Machine-learning estimates, not calculations

## CdTe, Sn_{Cd}-Teᵢ complex
ML-HSE06 results
binding energy of the complex (isolated defects minus complex) for neutral defects: 0.54 eV

## monoclinic ZrO₂ (P2₁/c), Ga_{Zr}-Oᵢ complex
surrogate HSE06 results
remark: shallow levels aren't counted
(+2/+1) defect level below the bottom of the conduction band: 4.67 eV

## 2H-WS₂ (P6₃/mmc), Ba_{W}-Cᵢ complex
estimated HSE06 results
remark: shallow levels aren't counted
(−1/−2) defect level below the bottom of the conduction band: 0 eV

## zinc-blende InP (F-43m), Ca on In's site next to P on In's site
ML-predicted HSE06 results
binding energy of the complex (isolated defects minus complex) for Fermi level in the middle of the gap: 0.77 eV

## cubic In₂O₃, Ba_{In}-C_{O} complex
ML-estimated HSE06 results
remark: shallow levels aren't counted
(+5/+3) defect level above the top of the valence band: 1.96 eV

## BN (F-43m), Cd on B's site next to Sc on B's site
ML-estimated HSE06 results
binding energy of the complex (isolated defects minus complex) for Cd_{B}• + Sc_{B}× ⇌ (Cd_{B}–Sc_{B})•: 0.55 eV

## β-Si₃N₄ (P6₃/m), Al_{Si}-Re_{Si} complex
ML-predicted HSE06 results
remark: shallow levels aren't counted
(−1/−2) defect level above the top of the valence band: 4.67 eV

## o-HfO₂ (Pca2₁), V_{Hf}-Coᵢ complex
ML-HSE06 results
binding energy of the complex (isolated defects minus complex) for neutral defects: 7.26 eV

## zinc-blende Si₀.₅Ge₀.₅ (F-43m), Mg_{Si}-P_{Ge} complex, ordered alloy structure
surrogate HSE06 results
binding energy of the complex (isolated defects minus complex) for Fermi level at the conduction band minimum: 1.34 eV

## alpha-Al₂O₃ (R-3c), Mg_{Al}-Mg_{Al} complex
surrogate HSE06 results
binding energy of the complex (isolated defects minus complex) for neutral defects: 0.46 eV

## wurtzite GaN (P63mc), In on Ga's site next to Sn on Ga's site
surrogate HSE06 results
binding energy of the complex (isolated defects minus complex) for In_{Ga}× + Sn_{Ga}• ⇌ (In_{Ga}–Sn_{Ga})•: -0.02 eV

## 2H-MoS₂ (P6₃/mmc), Ca_{Mo}-Y_{Mo} complex
estimated HSE06 results
remark: shallow levels aren't counted
(−1/−2) defect level above the top of the valence band: 0.74 eV

## cuprite Cu₂O (Pn-3m), interstitial N (Nᵢ) diffusion, triply negative
ML-r2SCAN results
migration barrier: 1.04 eV

## bixbyite Y₂O₃ (Ia-3), interstitial P (Pᵢ) diffusion, net charge +5
ML-estimated r2SCAN results
migration barrier: 2.67 eV

## β-SiC, Ti_{C}-Hᵢ complex
ML-estimated HSE06 results
remark: shallow levels aren't counted
(+1/−1) defect level above the top of the valence band: 1.93 eV

## TiC (Fm-3m), Pd migration by the vacancy mechanism, rock-salt, on Ti's site, paired with a vacancy of Ti
ML-estimated r2SCAN results
migration barrier: 4.07 eV

## AlAs, Sn_{Al}-Nᵢ complex
estimated HSE06 results
remark: shallow levels aren't counted
(+1/0) defect level above the top of the valence band: 0.39 eV

## TiO2 (P42/mnm), As migration by the vacancy mechanism, rutile, on O's site, paired with a vacancy of O, charge +1
surrogate HSE06 results
migration barrier: 1.83 eV

## rhombohedral LaAlO3 (R-3c), Sb on La's site next to a vacancy of La
estimated HSE06 results
binding energy of the complex (isolated defects minus complex) for Sb_{La}•• + V_{La}′′ ⇌ (Sb_{La}–V_{La})×: 1 eV

## ZnTe (F-43m), Ga migration by the interstitial mechanism, zinc-blende, charge +1
ML-estimated HSE06 results
migration barrier: 0.98 eV

## alpha-quartz GeO2 (P3121), interstitial Li next to interstitial O
surrogate HSE06 results
binding energy of the complex (isolated defects minus complex) for Fermi level in the middle of the gap: 0.38 eV

## cubic CaF₂, C_{Ca}-Fᵢ complex
estimated HSE06 results
binding energy of the complex (isolated defects minus complex) for C_{Ca}× + Fᵢ′ ⇌ (C_{Ca}–Fᵢ)′: 1.13 eV

## Ge, C_{Ge}-F_{Ge} complex
ML-predicted HSE06 results
remark: shallow levels aren't counted
(0/−1) defect level above the top of the valence band: 0.59 eV

## diamond cubic Si (Fd-3m), Au on Si's site next to Au on Si's site
ML-predicted HSE06 results
binding energy of the complex (isolated defects minus complex) for Fermi level in the middle of the gap: 1.57 eV